Output of a DFT surrogate for real and hypothetical materials (not calculations)

Crystal & Space group & Case & Theory & Remark & Result \\
\hline
glassy Te-Se-P (31 at.% Se and 5 at.% P, balance Te) & - & - & ML-r²SCAN+rVV10 & a learned potential made the glass & volumetric mass density 5.25 g/cm^3 \\
Ag2MnSnTe4 & Pmn2_1 & - & ML-r²SCAN+rVV10 & - & rigidity modulus 11.4 GPa \\
film of Au (111) (Fm-3m) on Lu2Si2O7 (110) (C2/m) & - & - & ML-r²SCAN+rVV10 with HSE06 band edges & this method failed a lab check & Ec − EF at the interface 3.20 eV \\
Pt6Mg5As & Immm & (011) surface & ML-DFT-r2SCAN & - & surface energy per unit area 1.25 J/m² \\
Ca2NbAuO6 & P2_1/c & - & ML-DFT-r2SCAN & - & mh* 3.21 m₀ \\
Hf6CrSi2 & I-43d & - & ML-DFT-r2SCAN & - & direction-averaged coefficient of linear thermal expansion (CLTE) at 300 K 8.0 10⁻⁶/K \\
As8Se3 (01-15) & R-3m & - & ML-r²SCAN+rVV10 & - & surface energy per unit area 0.45 J/m² \\
glassy silicon yttrium tantalum oxide (Si0.46Y0.43Ta0.11O1.84) & - & - & ML-DFT-r2SCAN & a learned potential made the glass & predicted E_gap (incl. tail states) 4.28 eV \\
Cs2LiAsO4 & Cmc21 & - & ML-DFT-r2SCAN & - & ΔEf -1.94 eV atom⁻¹ \\
Hf5In3Ga3 (0001) & R3m & - & ML-DFT-r2SCAN & - & surface energy per unit area 1.37 J/m² \\
InTaO4 (010) (P2/c)/Ta3N5 (001) (Cmcm) & - & - & ML-r²SCAN+rVV10 with HSE06 band edges & - & valence band offset of InTaO4 with respect to Ta3N5 -2.31 eV \\
LaTa on amorphous HfSiO4 with 7 O/nm² between them & - & - & ML-DFT-r2SCAN & a learned potential made the glass; this method failed a lab check & eWF 3.61 eV \\
CsCaDySe3 (10-2) & P2_1/c & from the bulk band edges & ML-r²SCAN+rVV10 & 4f levels left out & IP 4.46 eV \\
K2Mg2Nb4O13 (010) & C2/m & - & ML-r²SCAN+D4 & - & IP 5.99 eV \\
manganese metal (110) & I-43d & - & ML-DFT-r2SCAN & - & DFT-r2SCAN adsorption energy of atomic hydrogen -0.76 eV \\
Zr2TiN4 & C2/m & - & ML-DFT-r2SCAN & without LO-TO splitting & highest phonon wavenumber at q = 0 (without LO–TO splitting) 739 cm^-1 \\
Hf3Ru/a-Al2O3 & - & - & ML-DFT-r2SCAN & a learned potential made the glass; this method failed a lab check & eWF 3.68 eV \\
glassy hafnium tantalum silicon oxide (Hf0.69Ta0.27Si0.04O2.135) & - & - & ML-r²SCAN+rVV10 & a learned potential made the glass & volumetric mass density 8.74 g/cm^3 \\
film of PdCu3 (100) (Pm-3m) on ZnS (110) (F-43m) & - & - & ML-r²SCAN+rVV10 with HSE06 band edges & this method failed a lab check & Ec − EF at the interface 1.46 eV \\
Co (0001)/NiSi2 (111) (fluorite type) & - & - & ML-r²SCAN+rVV10 & this method failed a lab check & work of separation W_sep 3.46 J/m² \\
OsZnSi & Fdd2 & - & ML-DFT-r2SCAN & - & electron effective mass 1.13 m₀ \\
La2Cu7Ni7 & I4/mmm & - & ML-DFT-r2SCAN & - & rigidity modulus 52 GPa \\
Ba3Fe2Ge3Ru & P-6m2 & - & ML-DFT-r2SCAN & - & room-temperature resistivity 108 μΩ·cm \\
LuCuBiO5 & P2221 & - & ML-DFT-r2SCAN & - & electron effective mass 0.62 m₀ \\
PtPd12Bi3 & Im-3m & - & ML-DFT-r2SCAN & - & rigidity modulus 39.0 GPa \\
BaMg3TiN4 & Cm & C_N & ML-r²SCAN with HSE06 band edges & further charges may be stable & ε(0/-) − Ev 1.23 eV \\
Ga8As7P & F-43m & Mg_Ga, in the growth environment that most promotes this defect & ML-r²SCAN with HSE06 band edges & further charges may be stable & defect formation energy E^f for a mid-gap Fermi level 0.25 eV \\
film of Al (100) (Fm-3m) on HgF2 (100) (Fm-3m) & - & - & ML-r²SCAN+rVV10 with HSE06 band edges & this method failed a lab check & Ec − EF at the interface -0.19 eV \\
In0.625Ga0.375As0.5625P0.4375/MgS0.625Se0.1875Te0.1875 heterojunction grown on InP(001) & - & - & ML-HSE06 + SOC & this method failed a lab check & conduction band offset of MgS0.625Se0.1875Te0.1875 with respect to In0.625Ga0.375As0.5625P0.4375 1.02 eV \\
MgMnAg2Pd2S12 & R-3 & - & ML-r²SCAN+rVV10 & - & B0 71 GPa \\
NbIr on Ge(110) & - & - & ML-DFT-r2SCAN & - & interfacial energy per unit area (γ_int) 0.78 J/m² \\
Ir2Mo3O12 (11-20) & R-3c & from the bulk band edges & ML-r²SCAN+U & - & IP 7.32 eV \\